Machine-learning estimates, not calculations

According to ML-predicted HSE06, Zr-site Ti next to an interstitial Li atom in zircon (ZrSiO$_4$) has a pair binding energy ($\mathrm{Ti_{Zr}}$[0] + $\mathrm{Li_{i}}$[1+] → ($\mathrm{Ti_{Zr}}$–$\mathrm{Li_{i}}$)[1+], positive = bound) of 0.25 eV.
According to ML-HSE06, Al-site Sr next to Al-site Zr in sapphire (Al$_2$O$_3$) has a pair binding energy (neutral pair from neutral constituents, positive = bound) of 5.77 eV.
According to surrogate HSE06, Zn-site Cd next to a Zn vacancy in InGaZnO$_4$ (P2/m) (alloy in an ordered configuration) has a pair binding energy ($\mathrm{Cd_{Zn}}$[0] + $\mathrm{V_{Zn}}$[2-] → ($\mathrm{Cd_{Zn}}$–$\mathrm{V_{Zn}}$)[2-], positive = bound) of 0.12 eV.
According to ML-estimated HSE06, Si on Ga's site next to interstitial Ni in beta-Ga2O3 (C2/m) has a pair binding energy (Fermi level at the host's own trapped hole's level, positive = bound) of -0.78 eV.
At the estimated HSE06 level, La-site Li next to an O vacancy in hexagonal La$_2$O$_3$ shows a pair binding energy (E$_F$ at midgap, positive = bound) of 1.15 eV.
According to ML-estimated HSE06, Cd on Hf's site next to Mg on Hf's site in monoclinic HfO2 (P21/c) has a pair binding energy ($\mathrm{Cd_{Hf}}$[2-] + $\mathrm{Mg_{Hf}}$[0] → ($\mathrm{Cd_{Hf}}$–$\mathrm{Mg_{Hf}}$)[2-], positive = bound) of 0.79 eV.
According to ML-predicted HSE06, O-site F next to Cu-site Na in cuprite (Cu$_2$O) has a pair binding energy (E$_F$ at the CBM, positive = bound) of 0.42 eV.
According to surrogate HSE06, an interstitial C atom next to an interstitial C atom in zinc-blende Si$_{0.5}$Ge$_{0.5}$ (alloy in an ordered configuration) has a pair binding energy (E$_F$ at the VBM, positive = bound) of 2.15 eV.